These calculated values have been blurred a little, so none is exact.

In approximate PBE0, the E(-3/-4) - E_VBM associated with the (C_O–Mg_Si) defect complex in quartz (SiO2) (No. 154) (remark: C_O–Mg_Si(-3) may not be converged; C_O–Mg_Si(-4) may not be converged) is about 7.89 eV.
Approximate r2SCAN meta-GGA puts the E(0/-1) - E_VBM for the (Ga_Si–Sn_Si) defect complex in low quartz (SiO2) at 1.07 eV.
Going by approximate PBE0, the E(+4/+2) - E_VBM for the (In_Ga–S_O) defect complex in monoclinic Ga2O3 (remark: In_Ga–S_O(+4) may not be converged) should be 1.74 eV.
Modelling the (N_O–N_O) defect complex in rhombohedral LaAlO3 with approximate r2SCAN meta-GGA, one finds that the E(+2/+1) - E_VBM is 1.40 eV.
Checked the approximate PBE0 E(+1/0) - E_VBM for a W_Hf center in monoclinic HfO2 and got 4.3 eV.
The E(+1/0) - E_VBM obtained with approximate r2SCAN meta-GGA for the (F_O–F_i) defect complex in monoclinic ZrO2 (remark: F_O–F_i can rearrange into a lower defect) is 0.08 eV.
In the approximate r2SCAN meta-GGA description of the (P_Si–V_O) defect complex in hafnon (HfSiO4), the E(+3/+1) - E_VBM is 1.1 eV.
Approximate PBE0 predicts the E(0/-1) - E_VBM for the (Sc_Al–Sc_Al) defect complex in AlN to be 5.79 eV.
Next is the (Au_Si–Ga_Si) defect complex in Si, where approximate r2SCAN meta-GGA puts the E(+1/0) - E_VBM at about 0.08 eV.
For the (Li_Zn–Sn_Ga) defect complex in InGaZnO4 (No. 10, an ordered alloy), the approximate HSE06 hybrid DFT E(+1/0) - E_VBM is 0.13 eV.
The approximate HSE06 hybrid DFT result for the E(-2/-3) - E_VBM of the (Mg_Hf–W_Hf) defect complex in monoclinic HfO2 is about 5.83 eV.
